Estimates, from a fitted model

compound | ML-estimated heat of formation [eV/atom]
Al3 Ce1 F13 K1, -3.93
Fe5 La3 O12, -2.56
Ag1 Ca1 Co1 P2, -0.67
Mn3Bi2(SiO4)3, -2.36
Sn2SeH2, -0.06
monoclinic As1 Cl5 (C2/c), -0.59
Ni2GeF6, -2.23
Co1 F1 I1, -1.26
GaF2, -2.61
Fe1 H8 O8 P1, -1.41
Cd2 Fe1 Mn1 O5, -1.62
N1 Na1 Zn1, -0.23
Fe1 I3, -0.30
Fe1 Mg2 Pt1, -0.41
Br1 Co1 O1, -0.91
KYH4, -0.50
Br5 Sb1 Se1 Te1, -0.43
Br3 Mg1 Rb1, -1.96
cubic Rh2 Sc1 (Fd-3m), -0.65
BaNd2Te4, -1.78
Bi4 Br9 I1 Se1, -0.66
Ca3 Li1 O11 P3, -3.08
F5 Sr1 Yb1, -4.23
Al1 Br1 O1, -2.54